* ordered GeTe0.75S0.25 (space group R3m, rhombohedral): ML-r2SCAN+rVV10 highest zone-center longitudinal optical phonon frequency 251 cm-1
* CsMgAgGeSe4 (space group Pna2_1, orthorhombic): ML-DFT-r2SCAN highest zone-center longitudinal optical phonon frequency 329 cm-1
* CaAl2GeS6 (space group P1, triclinic): ML-DFT-r2SCAN highest zone-center longitudinal optical phonon frequency 515 cm-1
* SiTe2 (space group P21/c): ML-r2SCAN+rVV10 highest zone-center longitudinal optical phonon frequency 408 cm-1
* RbBiSe2 (space group R-3m, rhombohedral): ML-r2SCAN+rVV10 highest zone-center longitudinal optical phonon frequency 178 cm-1
* Sr6S5Se (space group C2/m, monoclinic): ML-r2SCAN+rVV10 highest zone-center longitudinal optical phonon frequency 285 cm-1
* Sr2CdSbN (space group P-1, triclinic): ML-r2SCAN+rVV10 highest zone-center longitudinal optical phonon frequency 552 cm-1
* Pb7O2(PO6)(PO4) (space group Imma, orthorhombic): ML-r2SCAN+U highest zone-center longitudinal optical phonon frequency 1086 cm-1